Q: What does ML-r2SCAN+rVV10 with HSE06 band edges give for a TiN(001)/baddeleyite-type HfO$_{2}$(111) stack?
A: The electron barrier is 1.05 eV.

Task: estimate the ML-r2SCAN+rVV10 with HSE06 band edges result for a Rh(001)/baddeleyite-type ZrO$_{2}$(−111) stack.
Answer: electron barrier 2.03 eV

Q: What does ML-r2SCAN+rVV10 with HSE06 band edges give for Pd(001) on Al2O3(01−12) (corundum structure)?
A: The electron barrier is 4.65 eV.

Q: What does ML-r2SCAN+rVV10 with HSE06 band edges give for Sc(0001) on KCl(001) (rock salt structure)?
A: The electron barrier is 1.07 eV.

Q: What does ML-r2SCAN+rVV10 with HSE06 band edges give for a CuPd(110)/CaMoO$_{4}$(112) stack?
A: The electron barrier is 1.00 eV.

Q: What does ML-r2SCAN+rVV10 with HSE06 band edges give for a Fe(110)/BaWO$_{4}$(001) stack?
A: The electron barrier is 1.76 eV.

Q: What does ML-r2SCAN+rVV10 with HSE06 band edges give for Ru(0001) on Ta2O5(111) (B-type pentoxide structure)?
A: The electron barrier is 1.25 eV.

Q: What does ML-r2SCAN+rVV10 with HSE06 band edges give for a Nb(110)/SrMoO$_{4}$(112) stack?
A: The electron barrier is 0.70 eV.

Q: What does ML-r2SCAN+rVV10 with HSE06 band edges give for a Re(0001)/BaO(110) stack?
A: The electron barrier is 0.32 eV.

Q: What does ML-r2SCAN+rVV10 with HSE06 band edges give for Os(0001) on ZrO2(001) (tetragonal zirconia structure)?
A: The electron barrier is 1.78 eV.

Task: estimate the ML-r2SCAN+rVV10 with HSE06 band edges result for a Bi(0001)/SrO-terminated SrTiO$_{3}$(001) stack.
Answer: electron barrier 2.10 eV

Task: estimate the ML-r2SCAN+rVV10 with HSE06 band edges result for Ag(111) on Y2O3(110) (bixbyite structure).
Answer: electron barrier 2.78 eV